Machine-learning estimates, not calculations

beta-Si3N4 (P63/m), B on Si's site next to Sr on Si's site | ML-estimated HSE06 (remark: shallow levels aren't counted) | transition level below conduction band (-1/-2): 3.54 eV